Calculated results with some random noise added

Formula	Symmetry	System	Method	Remark	Result
wurtzite GaN	P63mc	V_N defect as a nearest neighbour of the O_N substitutional defect	approximate HSE06	-	thermodynamic +1/0 level above the valence band 3.08 eV
wurtzite ZnO	-	O vacancy paired with the O vacancy	approximate HSE06	v_O–v_O(+4) may not be converged	transition level above valence band (+4/+2) 0.74 eV
tetragonal rutile SnO2	-	Ga replacing a Sn atom paired with Sb at a Sn site	approximate HSE06	-	+2/+1 level relative to the VBM -0.47 eV
YOF	R-3m	interstitial Si [+4], rhombohedral	approximate r2SCAN	In r2SCAN a form with the displaced host atom further from the guest, or the host further rearranged, lies up to 0.3 eV below the lowest compact form; In r2SCAN the search met a form with two or more host atoms on other elements' sites, 2.6 eV under the path's top; The r2SCAN search in 96 sites also met a path whose top is at only about 1.6 eV; The lowest form's or the saddle's largest moves, in the smaller cell and then in HSE06, add up to over 0.8 Å, so HSE06's value is less sure	long-range migration barrier (within the (0 0 1) plane) 2.83 eV
monoclinic HfO2	P21/c	Ti replacing a Hf atom beside a Sc atom occupying a Hf site	approximate HSE06	the host may rearrange around Sc_Hf–Ti_Hf(+1)	thermodynamic +1/0 level above the valence band 0.09 eV
rhombohedral LaAlO3	-	Ti on interstitial sites in the +4 charge state	approximate HSE06	In r2SCAN a form with the displaced host atom further from the guest, or the host further rearranged, lies up to 0.3 eV below the lowest compact form	migration energy (in all three dimensions) 2.9 eV
α-quartz SiO2	-	Ga_Si-Ga_Si pair	approximate HSE06	the host may rearrange around Ga_Si–Ga_Si(+1)	distance of the +1/0 level below the conduction band 7.44 eV
cubic diamond (C)	-	one P atom in place of a host C atom adjacent to N substituting for C	approximate HSE06	-	transition level above valence band (+2/+1) 2.07 eV
zinc-blende BN	-	boron vacancy next to a missing nitrogen atom	approximate HSE06	v_N can rearrange into a lower defect	binding energy (positive if they attract) (v_B(0) + v_N(+2) → v_B–v_N(+2)) 3.12 eV
monoclinic ZrO2	-	C in place of one O atom paired with a vacancy on the O site	approximate HSE06	-	binding energy (attraction positive) for C_O(-2) + v_O(+1) → C_O–v_O(-1) 0.73 eV
wurtzite AlN	P63mc	O replacing a N atom paired with the N vacancy	approximate HSE06	-	fixed-charge binding energy (q = +1) 0.18 eV
cubic Sc2O3	Ia-3	Al on Sc's site next to N on O's site	approximate HSE06	-	binding energy (positive if they attract) (Fermi level at mid-gap) -0.24 eV
rock-salt MgO	-	B on Mg's site	approximate HSE06	-	energy of the 0/-1 transition above the valence band top 6.5 eV
Al2O3	-	substitutional F on the O sublattice diffusing with a O vacancy in charge state +1, corundum	approximate r2SCAN	At the highest saddle the closed shell isn't the lowest electronic state	migration barrier (in all three dimensions) 4.76 eV
rhombohedral LiTaO3	-	+1 state of H atom at an interstitial site	approximate r2SCAN	-	migration energy (along [1 -1 -1]) 0.27 eV
zinc-blende InP	-	1NN complex of Si at a site normally held by In with substitutional C on the P site	approximate HSE06	-	binding energy evaluated at mid-gap 0.76 eV
2H-WS2	-	N_S-Ta_W complex	approximate HSE06	-	0/-1 ionization level above the VBM -0.48 eV
diamond cubic Si	-	complex of a phosphorus atom occupying a silicon site and a zinc atom occupying a silicon site	approximate HSE06	-	E_B (neutral) 1.71 eV
β-Ga2O3	C2/m	Li interstitial beside Zn substituting for Ga	approximate HSE06	-	transition level for +2/+1 relative to the VBM 0.41 eV
rutile TiO2	-	one Al atom in place of a host Ti atom and one Nb atom in place of a host Ti atom side by side	approximate HSE06	sensitive to the host's soft mode	transition level above valence band (+1/0) 0.38 eV
zinc-blende SiGe	-	nearest-neighbour configuration of As on the Si sublattice and the O interstitial, an ordered alloy	approximate HSE06	As_Si–O_i(+1) can rearrange into a lower defect	charge-neutral pair binding energy 0.05 eV
diamond-cubic Ge	-	Bi at a site normally held by Ge immediately neighbouring the Ge monovacancy	approximate HSE06	-	fixed-charge binding energy for Bi_Ge(+1) + v_Ge(-2) → Bi_Ge–v_Ge(-1) 1.45 eV
4H-SiC	-	nearest-neighbour pair of a vacancy left by a missing Si atom and Sc substituting for Si	approximate HSE06	Sc_Si–v_Si(-1) can rearrange into a lower defect; Sc_Si–v_Si(-2) can rearrange into a lower defect; Sc_Si–v_Si can rearrange into a lower defect	energy of the -1/-2 transition above the valence band top 1.93 eV
GeO2	-	diffusing Na interstitials in the +1 charge state, rutile	approximate r2SCAN	-	migration barrier (along [0 0 1]) 0.31 eV
hafnon, HfSiO4	-	interstitially diffusing P in charge state +5	approximate HSE06	r2SCAN's barrier changed by -0.31 eV from the smaller supercell to the larger, so it may not be converged in the cell's size; In r2SCAN a form with the displaced host atom further from the guest, or the host further rearranged, lies up to 0.6 eV below the lowest compact form	migration energy (along [0 0 1]) 1.64 eV
bixbyite In2O3	-	Al_In-Mo_In pair	approximate HSE06	-	binding energy of the pair in charge state +2 0.01 eV
garnet Al$_{5}$Y$_{3}$O$_{12}$	Ia$\bar{3}$d	interstitial vanadium diffusion, +2 charge state, unpaired electrons: 3	approximate r2SCAN	-	energy barrier for three-dimensional migration 0.97 eV
Hf0.5Zr0.5O2 in hafnia's polar orthorhombic form, with Hf and Zr in alternate (001) planes	-	N_O-Y_Hf complex	approximate HSE06	N_O–Y_Hf(+1) is lower with its parts further apart	ε(+1/0) referenced to the valence band edge 2.01 eV
BAs	F-43m	W atom at an interstitial site in charge state 0, zinc-blende	approximate r2SCAN	In r2SCAN the search met a form with two or more host atoms on other elements' sites, 2.8 eV under the path's top	activation energy for migration (in all three dimensions) 3.51 eV
zinc-blende GaAs	-	Sn on Ga's site next to Sn on Ga's site	approximate HSE06	-	binding energy for Sn_Ga(+1) + Sn_Ga(+1) → Sn_Ga–Sn_Ga(+2) 0.07 eV
InGaZnO4	P2/m	interstitial F, an ordered alloy	approximate HSE06	F_i(+1) can rearrange into a lower defect; F_i can rearrange into a lower defect	+1/0 ionization level above the VBM 0.99 eV
CaF2	-	+3 state of In on interstitial sites, fluorite-type	approximate r2SCAN	r2SCAN's barrier changed by -0.52 eV from the smaller supercell to the larger, so it may not be converged in the cell's size; In r2SCAN a form with the displaced host atom further from the guest, or the host further rearranged, lies up to 0.4 eV below the lowest compact form; The lowest form's or the saddle's largest moves, in the smaller cell and then in HSE06, add up to over 0.8 Å, so HSE06's value is less sure	diffusion barrier (in all three dimensions) 2.37 eV